Machine-learning estimates for materials that may not exist (not simulated directly):

CaMg2MoO6 (R3) by ML-r2SCAN meta-GGA => static εr 16.7
amorphous As34Sb14Si18Te34 by ML-r²SCAN+D3 (remark: a learned potential made the glass) => formation energy per atom 0.06 eV atom⁻¹
yttrium-germanium-sulfur glass (18 at.% Y, 39 at.% Ge and 43 at.% S) by ML-r²SCAN+rVV10 (remark: a learned potential made the glass) => formation energy per atom -0.78 eV atom⁻¹
HfB2 on GaN(10-10) by ML-r²SCAN with HSE06 band edges (remark: this method failed a lab check) => n-type barrier height 0.77 eV